| formula | symmetry | case | method | remark | (-/0) CTL above the VBM [eV] |
|---|---|---|---|---|---|
| Cl1 Cu1 F10 | P2_1/c | F vacancy | ML-r2SCAN with HSE06 band edges | further charges may be stable | 2.63 |